According to an ML model of a dielectric-dependent hybrid + spin-orbit coupling, the KTa0.25Nb0.75O3/KTaO3 heterojunction, strained to Ca0.5Pb0.5Zr0.5Sn0.5O3 (001) (remark: this method failed a lab check) has a barrier height for electrons going from KTa0.25Nb0.75O3 to KTaO3 of 0.5 eV. According to ML-r2SCAN+rVV10, monolayer TiS3 on Cd(0001) has a rigid work of separation of 0.6 J m⁻². At the ML-hybrid DFT (HSE06) level, the (011) surface of Ca2As2O7 (dicalcium diarsenate) (P-1, triclinic) (from the bulk band edges) shows a valence band maximum below the vacuum level of 8.1 eV. At the ML-r2SCAN+rVV10 level, the (011) surface of Y3Sb (Imm2, orthorhombic) shows a workfunction of 3.2 eV.